Approximate values: calculated results with some random noise added.

The entry for P for Si in plane 3 (site 1, with 1 Ge and 3 Si as neighbours) at a contact of amorphous Ti0.50(Si,Ge)0.50 on Si0.5Ge0.5, wide sample 10 records the approximate r2SCAN (Ansatz, on VASP's structure) shift of the electron barrier as -0.4 eV.
Turning to migration of the vanadium interstitial in garnet Y3Al5O12 (Ia-3d, 2+ charge state, unpaired electrons: 3), the approximate r2SCAN migration barrier (in all three dimensions) amounts to 1.4 eV.
Entry for arsenic incorporated on the silicon sublattice complexed with vanadium incorporated on the silicon sublattice in 4H-SiC: approximate HSE06 binding energy (positive if they attract) (As_Si(+1) + vanadium_Si(+1) → As_Si–vanadium_Si(+2)) = about -0.23 eV.
We consider a substitutional arsenic impurity complexed with a substitutional arsenic impurity (As_Si–As_Si) in c-Si, for which the approximate r2SCAN transition level above valence band (+1/0) is about 0.43 eV.
